Estimates for ideal, clean interfaces

tetragonal MoSi<sub>2</sub> (101)/orthorhombic Pd<sub>3</sub>S (111) interface by ML-r2SCAN+rVV10 => separation work 3.59 J m⁻²
P-6m2 TaN(10-10) on I4/mmm Sr2TiO4(001) by ML-r2SCAN+rVV10 (remark: this method failed a lab check: work of separation) => separation work 0.65 J m⁻²
cubic Ag<sub>2</sub>O (100)/monoclinic YTaO<sub>4</sub> (001) interface by ML-r2SCAN+rVV10 => separation work 1.07 J m⁻²
P-31c Ti6O(0001) on P63/mcm Y5Ge3(0001) by ML-r2SCAN+rVV10 => separation work 2.94 J m⁻²